ML estimates for known or invented materials (not first-principles results):

crystal & method & remark & electron barrier [eV] \\
\hline
Pm-3m YMg(100) on F-43m GaAs(100) & ML-r2SCAN+rVV10 with HSE06 band edges & this method failed a lab check & 0.71 \\
hexagonal Co(0001) on CaPdF$_{6}$(01$\bar{1}$2) & ML-r2SCAN+rVV10 with HSE06 band edges & this method failed a lab check & 0.96 \\
V$_{5}$Si$_{3}$(110) on Bi$_{2}$O$_{2}$S(110), lattice match 3 & ML-r2SCAN+rVV10 with HSE06 band edges & this method failed a lab check & -0.53 \\
Sr(0001) on InN(0001)A & ML-r2SCAN+rVV10 with HSE06 band edges & this method failed a lab check & -0.60 \\
Ti(10$\bar{1}$0) on CdTe(110) & ML-r2SCAN+rVV10 with HSE06 band edges & this method failed a lab check & -0.03 \\
P63/mmc RhTe(10-10) on R-3 MgPSe3(0001) & ML-r2SCAN+rVV10 with HSE06 band edges & this method failed a lab check & 1.21 \\
Rh(100) on NaCl(100) & ML-r2SCAN+rVV10 with HSE06 band edges & this method failed a lab check & 2.23 \\
I4/mcm W5Si3(100) on I41/amd GdVO4(100) & ML-r2SCAN+rVV10 with HSE06 band edges & this method failed a lab check; 4f levels left out & 0.43 \\
P42/mnm IrO2(110) on Fm-3m LiF(100) & ML-r2SCAN+rVV10 with HSE06 band edges & this method failed a lab check & 5.58 \\
ZrAl$_{3}$(001) on PtAs$_{2}$(110), lattice match 2 & ML-r2SCAN+rVV10 with HSE06 band edges & this method failed a lab check & 0.25 \\
I41md NbAs(101) on P3221 SiO2(10-10) & ML-r2SCAN+rVV10 with HSE06 band edges & this method failed a lab check & 3.24 \\
R-3m Y2C(0001) on P-4m2 HgCdTe2(001) [zincblende (100)] & ML-r2SCAN+rVV10 with HSE06 band edges & this method failed a lab check & -0.48 \\
Nb(100) on BAs(111)B, lattice match 3 & ML-r2SCAN+rVV10 with HSE06 band edges & this method failed a lab check & 1.16 \\
CuAu$_{3}$(100) on triclinic HfZrO$_{4}$(001) [baddeleyite (001)] & ML-r2SCAN+rVV10 with HSE06 band edges & this method failed a lab check & 1.56 \\
VN(100) on ScVO$_{4}$(100) & ML-r2SCAN+rVV10 with HSE06 band edges & this method failed a lab check & 0.26 \\
HfSiS(001) on Sr$_{3}$V$_{2}$O$_{8}$(0001) & ML-r2SCAN+rVV10 with HSE06 band edges & this method failed a lab check & 4.05 \\
Pm-3m Cu3Au(110) on P63mc BeO(11-20) & ML-r2SCAN+rVV10 with HSE06 band edges & this method failed a lab check & 4.91 \\
CoGa(110) on K$_{2}$Se$_{3}$(010) & ML-r2SCAN+rVV10 with HSE06 band edges & this method failed a lab check & 0.21 \\
HoTe(100) on Mg$_{2}$NF(001) & ML-r2SCAN+rVV10 with HSE06 band edges & this method failed a lab check; 4f levels left out & 1.07 \\
TiAl(001) on Pb$_{2}$O$_{3}$(10$\bar{1}$) & ML-r2SCAN+rVV10 with HSE06 band edges & this method failed a lab check & 0.22 \\
I4/mmm TiGa3(112) on R-3m Bi2Te3(0001) & ML-r2SCAN+rVV10 with HSE06 band edges & this method failed a lab check & -0.79 \\
Sb(0001) on MgO(100) & ML-r2SCAN+rVV10 with HSE06 band edges & this method failed a lab check & 4.52 \\
Ti$_{2}$AlC(0001) on TiO$_{2}$(101) (I4$_{1}$/amd) & ML-r2SCAN+rVV10 with HSE06 band edges & this method failed a lab check & 0.07 \\
W$_{2}$B(001) on Si$_{3}$Ge(110) [diamond structure (100)] & ML-r2SCAN+rVV10 with HSE06 band edges & this method failed a lab check & 0.38 \\
Ga(111) on Bi$_{2}$Te$_{2}$Se(0001), lattice match 2 & ML-r2SCAN+rVV10 with HSE06 band edges & this method failed a lab check & -0.77 \\
LaMg$_{2}$(111) on ScTaO$_{4}$(11$\bar{1}$) & ML-r2SCAN+rVV10 with HSE06 band edges & this method failed a lab check & 0.79 \\
Zr$_{2}$InN(0001) on Sr$_{3}$Sn$_{2}$O$_{7}$(100) & ML-r2SCAN+rVV10 with HSE06 band edges & this method failed a lab check & -0.23 \\
P63/mmc Ti2AlN(0001) on R3m Ga3PO7(11-20), fit 2 & ML-r2SCAN+rVV10 with HSE06 band edges & this method failed a lab check & 0.54 \\
Pt$_{2}$Si(101) on LaAsTe(001) & ML-r2SCAN+rVV10 with HSE06 band edges & this method failed a lab check & 0.16 \\
RuAl(111) on AgAlTe$_{2}$(110) & ML-r2SCAN+rVV10 with HSE06 band edges & this method failed a lab check & 1.07 \\
I4/mmm WSi2(110) on Pmc21 AlInN2(010) [wurtzite (10-10)] & ML-r2SCAN+rVV10 with HSE06 band edges & this method failed a lab check & 0.43 \\
TiAl$_{3}$(112) on Zn$_{2}$SnO$_{4}$(011) [spinel (111)] & ML-r2SCAN+rVV10 with HSE06 band edges & this method failed a lab check & -0.09 \\